Estimated by a model fitted to DFT

formula & method & remark & work of separation W_sep [J/m2] \\
\hline
fluorite ThO2(110)/monoclinic LaTaO4(100) interface & ML-r²SCAN+rVV10 & - & 2.28 \\
orthorhombic Co2Si(100)/rhombohedral RbTmO2(10-14) interface & ML-r²SCAN+rVV10 & this method failed a lab check: work of separation & 1.83 \\
trigonal NiTe2(0001)/cubic LiBr(110) interface & ML-r²SCAN+rVV10 & this method failed a lab check: work of separation & 0.21 \\
fcc Co(110)/cubic Nb3Sn(110) interface & ML-r²SCAN+rVV10 & - & 4.68 \\
Pm-3m ScPd3(100) on Fm-3m Rb2Se(111) & ML-r²SCAN+rVV10 & this method failed a lab check: work of separation & 0.78 \\
tetragonal TaTe4(100)/cubic TaIr3(111) interface & ML-r²SCAN+rVV10 & - & 1.83 \\
Fm-3m Li2Te(111) on R-3m Th3N4(0001) & ML-r²SCAN+rVV10 & - & 0.57 \\
tetragonal W2B(001)/trigonal CaMg2Sb2(0001) interface & ML-r²SCAN+rVV10 & this method failed a lab check: work of separation & 2.08 \\
L12 NbRh3(100)/orthorhombic GeSe(100) interface & ML-r²SCAN+rVV10 & this method failed a lab check: work of separation & 2.37 \\
Pm-3m AuZn(110) on Fd-3m LuRh2(110) & ML-r²SCAN+rVV10 & - & 3.26 \\
Pm-3m AuZn(100) on I41md TaP(103) & ML-r²SCAN+rVV10 & - & 2.14 \\
R-3m B(01-12) on P63mc AlN(10-10) & ML-r²SCAN+rVV10 & - & 2.84 \\
rhombohedral Th3N4(0001)/orthorhombic Cs2S3(110) interface & ML-r²SCAN+rVV10 & - & 0.43 \\
orthorhombic ZrSi(010)/rhombohedral AgInO2(01-12) interface & ML-r²SCAN+rVV10 & this method failed a lab check: work of separation & 1.43 \\
cubic HfRu(100)/tetragonal K2PdCl4(111) interface & ML-r²SCAN+rVV10 & this method failed a lab check: work of separation & 2.65 \\
orthorhombic FeP2(010)/rhombohedral CsICl2(01-12) interface & ML-r²SCAN+rVV10 & - & 0.46 \\
Fm-3m SrS(100) on I-4 Cu2ZnGeTe4(001) & ML-r²SCAN+rVV10 & - & 0.7 \\
rock-salt KI(100)/pyrochlore Ca2Ta2O7(100) interface & ML-r²SCAN+rVV10 & - & 0.59 \\
RuAl(110) on Nb2O5(111) (B-type pentoxide structure) & ML-r²SCAN+rVV10 & this method failed a lab check: a work of adhesion's change between two substrates & 1.45 \\
rhombohedral SrCN2(01-12)/tetragonal AgLaOS(001) interface & ML-r²SCAN+rVV10 & - & 0.8 \\
orthorhombic Ba2ZnSb2(110)/phase III KNO3(11-20) interface & ML-r²SCAN+rVV10 & - & 0.49 \\
bcc Na(110)/cubic TbNiSb(110) interface & ML-r²SCAN+rVV10 & this method failed a lab check: work of separation & 1.07 \\
D03 Fe3Al(100)/pyrite-type CuS2(100) interface & ML-r²SCAN+rVV10 & - & 3.99 \\
tetragonal Ta2Si(112)/cubic ZrIr3(111) interface & ML-r²SCAN+rVV10 & - & 5 \\